Predictions of a model fitted to DFT for possibly hypothetical materials.

With ML-DFT (r2SCAN), we obtain for AlP(110) contacted by Ir a specific interfacial energy of 0.56 J/m2. Calculations on BeTe(110) contacted by PdSi with ML-DFT (r2SCAN) yield a specific interfacial energy of 0.98 J/m2. With ML-DFT (r2SCAN), we obtain for Ge(110) contacted by NbPt<sub>2</sub> a specific interfacial energy of 0.67 J/m2. With ML-DFT (r2SCAN), we obtain for Ga<sub>2</sub>AsSb(110) contacted by CrSi a specific interfacial energy of 1.62 J/m2. Calculations on N-terminated diamond(111) contacted by HfOs with ML-DFT (r2SCAN) yield a specific interfacial energy of 4.19 J/m2. Calculations on InGaAs<sub>2</sub>(110) contacted by MoP with ML-DFT (r2SCAN) yield a specific interfacial energy of 1.35 J/m2. With ML-DFT (r2SCAN), we obtain for ZnSe(110) contacted by TiPt<sub>3</sub> a specific interfacial energy of 1.21 J/m2. With ML-DFT (r2SCAN), we obtain for GaAs(100) contacted by ScAu a specific interfacial energy of -0.02 J/m2.